Approximate values from a learned model for known or invented materials (not calculations)

caesium tetrachlorozincate (space group P2_1/c) by ML-r2SCAN+rVV10 => E(VB) − E(VB−1) 0.00 eV